| Crystal | Space group | Theory | Remark | Predicted energy band gap [eV] |
|---|---|---|---|---|
| Na₄HgI₄ | I4/m, #87 | ML-DD-r2SCANH with spin-orbit coupling | - | 5.21 |
| Rb₂In₂Se₃ | C2/m, #12 | ML-hybrid DFT (HSE06) | - | 1.69 |
| Tb₄HgS₂ | Cmcm, #63 | ML-hybrid DFT (HSE06) | 4f levels left out | 0.00 |
| Cs₂Sc₁₈Pa₂As₇P₁₅ | P1̄, #2 | ML-G0W0 with spin-orbit coupling | - | 0.65 |
| ordered SnSe₀.₅S₁.₅ | R3̄m, #166 | ML-hybrid DFT (HSE06) | - | 1.63 |
| Ba16Hf7GeO32 | Amm2 | ML-hybrid DFT (HSE06) | - | 4.80 |
| Hf₂TiCu₆Cl₁₈ | P6̄m2, #187 | ML-hybrid DFT (HSE06) | - | 1.68 |
| Al₂CrO₆ | C2/c, #15 | ML-hybrid DFT (HSE06) | - | 3.20 |
| YBi₇Zr₆O₂₄ | P1, #1 | ML-hybrid DFT (HSE06) | - | 4.16 |
| YSn₂Mo₂WO₄ | R3̄m, #166 | ML-hybrid DFT (HSE06) | - | 0.00 |
| Rb₃BiSb₂O₆ | P1̄, #2 | ML-G0W0 with spin-orbit coupling | - | 4.25 |
| SrPb₂HgF₈ | Pmmm, #47 | ML-hybrid DFT (HSE06) | - | 3.93 |
| Li₂CeSe₃ | C2/m, #12 | ML-hybrid DFT (HSE06) | - | 1.85 |
| Rb₂NaNpS₄ | P2/m, #10 | ML-hybrid DFT (HSE06) | - | 1.65 |
| CaGa₂GeN₄ | Pmn2₁, #31 | ML-DD-r2SCANH with spin-orbit coupling | - | 3.65 |
| cesium hydrogen selenide | R3m, #160 | ML-hybrid DFT (HSE06) | - | 3.73 |
| Sb5Au5S13 | C2 | ML-hybrid DFT (HSE06) | - | 1.88 |
| Ni₂InGeO₆ | P1̄, #2 | ML-hybrid DFT (HSE06) | - | 1.95 |
| strontium disulfide | Pna2₁, #33 | ML-HSEsol | - | 2.88 |
| Sr₂Al₃O₆ | I4̄3m, #217 | ML-HSEsol | - | 0.70 |
| Li₂SnSiSe₄ | Cm, #8 | ML-hybrid DFT (HSE06) | - | 2.21 |
| BaRa(SeO₄)₂ | R3̄, #148 | ML-hybrid DFT (HSE06) | - | 5.98 |
| MgLi4C4O6 | I222 | ML-hybrid DFT (HSE06) | - | 4.82 |
| La₄IrAsSe₂ | P2/m, #10 | ML-hybrid DFT (HSE06) | - | 0.00 |
| Ag2CaGeSe2S2 | C2 | ML-DD-RSH-CAM with spin-orbit coupling | - | 1.82 |
| BaCu₂(TeO₃)₂I₂ | P2₁, #4 | ML-hybrid DFT (HSE06) | - | 2.56 |
| Ac₅U₂S₁₂ | C2/m, #12 | ML-hybrid DFT (HSE06) | - | 1.70 |
| C₁₆H₉ClF₃N₃O₂ | Pc, #7 | ML-DD-r2SCANH with spin-orbit coupling | - | 4.94 |
| KLaTiS₄ | C2/m, #12 | ML-G0W0 with spin-orbit coupling | - | 3.26 |
| MgGaSi₃Te₇As | P1̄, #2 | ML-G0W0 with spin-orbit coupling | - | 1.85 |
| Rb2CaH2F2 | I4/mmm | ML-hybrid DFT (HSE06) | - | 4.92 |
| Zn₉In₄Cu₆Se₃ | I4mm, #107 | ML-hybrid DFT (HSE06) | - | 0.00 |